{"formula": "CuIn3P2Se2(102) slab", "sg": "P-4m2", "case": "from the bulk band edges", "xc": "ML-hybrid DFT (HSE06)", "IP [eV]": 5.4}